Surrogate-model predictions

crystal; case; functional; result
polar orthorhombic hafnium oxide; ruthenium diffusing interstitially, q = +3; ML-predicted HSE06; migration barrier 3.34 eV
β-silicon carbide; (Al_{C}–O_{i}) defect complex; surrogate HSE06; pair binding energy for Al_{C}⁺² + O_{i}⁰ -> (Al_{C}-O_{i})⁺² (energy released on pairing) 1.72 eV